Machine-learning estimates, not calculations

According to estimated r2SCAN+rVV10, Fm-3m SrS(100) on P-3m1 MgCl2(0001) has a work of separation of 0.21 J/m².
According to estimated r2SCAN+rVV10, GeSe(001) on a SrN₂O₆(110) substrate has a work of separation of 0.19 J/m².
At the estimated r2SCAN+rVV10 level, P63mc AlN(0001)B on Fm-3m CsH(100) shows a work of separation of 1.4 J/m².
At the estimated r2SCAN+rVV10 level, I4/mmm Ba4Sb2O(001) on Fm-3m BaF2(111) shows a work of separation of 0.33 J/m².
According to estimated r2SCAN+rVV10, Zn(101̄0) on a ZrGe₂(010) substrate has a work of separation of 1.9 J/m².
According to estimated r2SCAN+rVV10, NaInS₂(101̄4) on a Sm₂O₂Se(011̄1) substrate has a work of separation of 0.71 J/m².
According to estimated r2SCAN+rVV10, Y₅Si₃(0001) on a ZrB₂(0001) substrate has a work of separation of 3.66 J/m².
According to estimated r2SCAN+rVV10, Y(0001) on B2O3(01−11) (trigonal boria structure) (remark: this method failed a lab check: a work of adhesion's change between two substrates) has a work of separation of 1.12 J/m².
According to estimated r2SCAN+rVV10, PdHg(101) on a BaZnOS(010) substrate (remark: this method failed a lab check: work of separation) has a work of separation of 0.69 J/m².
At the estimated r2SCAN+rVV10 level, Fm-3m PrH2(111) on C2/m TaSb2(001) shows a work of separation of 2.1 J/m².
At the estimated r2SCAN+rVV10 level, an Os(0001)/Sr-terminated SrMoO₃(001) stack (remark: this method has passed no lab check, and failed one on pairs that react) shows a work of separation of 1.44 J/m².
According to estimated r2SCAN+rVV10, Ho(101̄0) on a Zr₂N₂S(0001) substrate (remark: this method failed a lab check: work of separation) has a work of separation of 3.02 J/m².
At the estimated r2SCAN+rVV10 level, HfSi(110) on a Cu₃TaS₄(100) substrate (remark: this method failed a lab check: work of separation) shows a work of separation of 1.37 J/m².
According to estimated r2SCAN+rVV10, Cu(110) on a LaNi₂(110) substrate has a work of separation of 3.56 J/m².
At the estimated r2SCAN+rVV10 level, Sc₅Si₃(101̄0) on a La₃TaO₇(001) substrate (remark: this method failed a lab check: work of separation) shows a work of separation of 2.14 J/m².
At the estimated r2SCAN+rVV10 level, CuAl₂(110) on a Ta(110) substrate shows a work of separation of 3.88 J/m².